crystal	functional	remark	rigid work of separation [J/m2]
crystalline MoBaN2 on amorphous Al2O3 with 7 O/nm² between them	ML-r2SCAN	a learned potential made the glass	2.66
ZrO2 with a Sb3Mo metal gate	ML-r2SCAN	a learned potential made the glass	0.29
ZrO2 with a largely disordered Sr3Mo metal gate, interfacial oxygen 7 nm⁻²	ML-r2SCAN	a learned potential made the glass	3.30
ZrO2 with a HfNb metal gate, interfacial oxygen 4.5 nm⁻²	ML-r2SCAN	a learned potential made the glass	3.77
Fe3Os on amorphous HfO2 with 2 O/nm² between them	ML-r2SCAN	a learned potential made the glass	2.49
Al2O3 with a CrNb metal gate	ML-r2SCAN	a learned potential made the glass	2.66
HfO2 with a ZnSi metal gate	ML-r2SCAN	a learned potential made the glass	1.47
ZrO2 with a Ni3Hf metal gate	ML-r2SCAN	a learned potential made the glass	2.85
HfSiO4 with a Cu3Ta metal gate	ML-r2SCAN	a learned potential made the glass	0.82
HfO2 with a crystalline IrPd metal gate, interfacial oxygen 4.5 nm⁻²	ML-r2SCAN	a learned potential made the glass	1.89
crystalline TcPdC2 on amorphous HfO2 with 7 O/nm² between them	ML-r2SCAN	a learned potential made the glass	2.56
HfSiO4 with a crystalline Hf3ZrN4 metal gate	ML-r2SCAN	a learned potential made the glass	0.92